Predictions of a model fitted to DFT (not calculations):

Compound	Space group	Functional	Elastic constant (C12) [GPa]
τ-boride AlB₁₄Ni₂₀	-	ML-DFT (r2SCAN)	190
La12Fe6Mn	Im-3	ML-DFT (r2SCAN)	23
Sc2OGa3	P3m1	ML-DFT (r2SCAN)	65
cubic Ga₃Ge₁₄MgRh₆Sr₆	P23	ML-DFT (r2SCAN)	56